Estimated by a model fitted to DFT

rutile germanium(IV) oxide (#136), barium–vacancy pair moving on the germanium sublattice, net charge -6 by ML-r2SCAN -> migration barrier 2.71 eV
bulk 2H-tungsten(IV) selenide (#194), indium hopping between interstitial positions, triply positive by ML-estimated HSE06 -> migration barrier 1.4 eV
bixbyite scandium sesquioxide (#206), calcium hopping between interstitial positions, doubly positive by estimated r2SCAN -> migration barrier 1.83 eV
bixbyite diindium trioxide (#206), molybdenum hopping between interstitial positions, triply positive by ML-r2SCAN -> migration barrier 1.74 eV
gallium(III) antimonide, silicon hopping between interstitial positions, doubly positive by ML-predicted HSE06 -> migration barrier 0.95 eV
cuprite red copper oxide (#224), iron hopping between interstitial positions, triply positive by estimated HSE06 -> migration barrier 0.57 eV
TaN (P-6m2), Zn migration by the vacancy mechanism, WC-type, on N's site, paired with a vacancy of N by ML-r2SCAN -> migration barrier 4.75 eV
MoS2 (P63/mmc), Ru migration by the interstitial mechanism, bulk 2H, charge +2 by ML-estimated r2SCAN -> migration barrier 1.3 eV
TiO2 (I41/amd), Pd migration by the interstitial mechanism, anatase, charge +4 by estimated r2SCAN -> migration barrier 1.49 eV
α-quartz silicon(IV) oxide (#154), germanium hopping between interstitial positions, net charge +4 by ML-estimated r2SCAN -> migration barrier 0.68 eV
bixbyite yttrium sesquioxide (#206), phosphorus–vacancy pair moving on the yttrium sublattice, singly negative by surrogate HSE06 -> migration barrier 3.11 eV
magnesium monoxide, germanium–vacancy pair moving on the magnesium sublattice, net charge 0 by ML-estimated r2SCAN -> migration barrier 2.65 eV
monoclinic zirconium(IV) oxide (#14), aluminum–vacancy pair moving on the zirconium sublattice, net charge -5 by ML-predicted r2SCAN -> migration barrier 2.2 eV
BAs (F-43m), Hf migration by the vacancy mechanism, zinc-blende, on B's site, paired with a vacancy of B, charge 0 by surrogate r2SCAN -> migration barrier 3.96 eV
aluminium nitride, selenium–vacancy pair moving on the nitrogen sublattice, doubly positive by estimated r2SCAN -> migration barrier 4.82 eV
θ-aluminum(III) oxide (#12), carbon–vacancy pair moving on the oxygen sublattice, doubly positive by ML-predicted HSE06 -> migration barrier 2.68 eV
BN (P63/mmc), Se migration by the interstitial mechanism, hexagonal, charge -2 by ML-predicted r2SCAN -> migration barrier 0.49 eV
Si (Fd-3m), Pd migration by the vacancy mechanism, diamond-cubic, on Si's site, paired with a vacancy of Si, charge -2 by estimated r2SCAN -> migration barrier 1.51 eV
GaN (P63mc), Mo migration by the interstitial mechanism, wurtzite, charge +4 by estimated HSE06 -> migration barrier 1.82 eV
fluorite-type cobalt disilicide (#225), ruthenium–vacancy pair moving on the silicon sublattice by ML-predicted r2SCAN -> migration barrier 1.99 eV
zinc monoxide, boron hopping between interstitial positions, singly positive by ML-r2SCAN -> migration barrier 1.13 eV
SiC (P63mc), Mn migration by the interstitial mechanism, 4H, charge +2 by ML-r2SCAN -> migration barrier 2.78 eV
wurtzite beryllium monoxide (#186), gallium–vacancy pair moving on the oxygen sublattice, singly positive by surrogate r2SCAN -> migration barrier 3.76 eV
germanium, copper hopping between interstitial positions, doubly positive by estimated HSE06 -> migration barrier 0.25 eV